ML estimates for possibly hypothetical materials.

amorphous Sn0.81Ge0.19 by ML-r²SCAN (remark: a learned potential made the glass) -> static dielectric constant 25.9
amorphous tungsten silicon oxynitride (W0.76Si0.24O1.104N1.104) by ML-r²SCAN (remark: a learned potential made the glass) -> static dielectric constant 15.1
amorphous Ti0.57Bi0.28Zr0.15O1.86 by ML-r²SCAN (remark: a learned potential made the glass) -> static dielectric constant 30.0
amorphous La0.66Ba0.34O1.33 by ML-r²SCAN (remark: a learned potential made the glass) -> static dielectric constant 21.8
amorphous Al0.62B0.29Y0.09Ox by ML-r²SCAN (remark: a learned potential made the glass) -> static dielectric constant 7.9
amorphous Zr0.56La0.2Y0.14Al0.1O1.78 by ML-r²SCAN (remark: a learned potential made the glass) -> static dielectric constant 22.1
amorphous Te0.59Ga0.33Si0.08 by ML-r²SCAN (remark: a learned potential made the glass) -> static dielectric constant 14.4
amorphous Si51B42Ti7 oxide by ML-r²SCAN (remark: a learned potential made the glass) -> static dielectric constant 3.99
amorphous Sc0.79Ta0.21O1.71 by ML-r²SCAN (remark: a learned potential made the glass) -> static dielectric constant 21.2
amorphous Ge0.35In0.29Se0.25Te0.11 by ML-r²SCAN (remark: a learned potential made the glass) -> static dielectric constant 27.8
amorphous Sb0.72Zn0.28 by ML-r²SCAN (remark: a learned potential made the glass) -> static dielectric constant 28.7
amorphous Al55N45 oxide by ML-r²SCAN (remark: a learned potential made the glass) -> static dielectric constant 7.19
amorphous Ta71Hf20Ti9 oxide by ML-r²SCAN (remark: a learned potential made the glass) -> static dielectric constant 19.0
amorphous silicon aluminum oxynitride (Si0.8Al0.2O1.093N0.538) by ML-r²SCAN (remark: a learned potential made the glass) -> static dielectric constant 6.09
amorphous Fe63Ga32P5 oxide by ML-r²SCAN (remark: a learned potential made the glass) -> static dielectric constant 12.6
amorphous Hf39Ga25In22Sn14 oxide by ML-r²SCAN (remark: a learned potential made the glass) -> static dielectric constant 15.8